Approximate values from a learned model (not simulated directly)

Within ML-r2SCAN+rVV10 with HSE06 band edges, the rhombohedral RbSmS₂ (0001)/cubic RbH (100) heterojunction (remark: 4f levels left out) is found to have a VBO (film − the substrate) of 0.4 eV.